A machine-learned model estimated all of the following values to approximate the stated functional; they are not calculations or measurements. Some random noise has been added.

Estimated r²SCAN+rVV10 | an overlayer of thallium(0001) on Al-terminated aluminium diboride-structured aluminum diboride (0001) with O at a coverage of 0.14 ML at the buried interface (remark: this method has passed no lab check, and failed one on pairs that react) | impurity-modified work of separation | about 1.00 J/m^2
The value we adopt for the estimated HSE06 E_b for neutral pair from neutral constituents (positive if bound) of a Ba substitutional on Si adjacent to a Re substitutional on Ge in zinc-blende Si0.5Ge0.5 (F-43m, No. 216, atomically ordered alloy) is about 1.87 eV.
Based on estimated HSE06, the neutral-state binding energy for Si substituting for W with N occupying one S site as its nearest neighbour in ML tungsten disulfide is estimated at about 0.8 eV.
Based on estimated HSE06, the binding energy (positive if they attract) (between neutral defects) for a pair made of a scandium atom occupying a strontium lattice site and interstitial tungsten in antiferrodistortive strontium titanate is estimated at 2.7 eV.
As for Br on Se's site next to interstitial C in zinc-blende ZnSe (F-43m), the E_bind for neutral defects (positive = bound) with estimated HSE06 comes out at 1.90 eV.
If you need the binding energy Eb (neutral defects, energy released on pairing) for the complex formed by bismuth substituting for gallium and cobalt at an interstitial site in monoclinic IGZO (P2/m, modeled as an ordered alloy), estimated HSE06 gives 0.6 eV.
Result for C on Se's site next to interstitial Hf in zinc-blende ZnSe (F-43m), estimated HSE06 level, association energy for neutral defects (positive = bound): about 4.9 eV.
For an interstitial Zn atom at the plane of contact between zinc and silicon(100) (remark: an idealized interface), estimated r2SCAN gives the segregation energy (dopant energy at the best interface site minus that inside the semiconductor) as -1.98 eV.
Question: For B-terminated CuAl2-structured dimolybdenum boride (001) coated with tungsten(110), with P at a dose of 8.2e14 cm^-2 at the boundary (remark: not checked against measurements), what is the relaxed work of separation in estimated r2SCAN? Answer: about 1.6 J/m^2.
The minimum segregation energy (interface minus semiconductor interior, at the most favourable site) obtained with estimated r2SCAN for a single P atom replacing Si at the silicon(111) face beneath a layer of Pd2Ge (remark: an idealized interface) is -0.9 eV.
Modelling a N substitutional on Si paired with a vanadium substitutional on Ge in zinc blende Si0.5Ge0.5 (alloy with ordered site occupancy) with estimated HSE06, one finds that the binding energy of the complex (isolated defects minus complex) for neutral pair from neutral constituents is 2.2 eV.
For tantalum(110) on wurtzite-structured beryllium oxide (11-20) with 9.0e14 atoms/cm² of P between them (remark: this method failed a lab check: a work of adhesion's change between two substrates), we find the estimated r²SCAN+rVV10 relaxed separation energy per unit area to be 0.6 J/m^2.
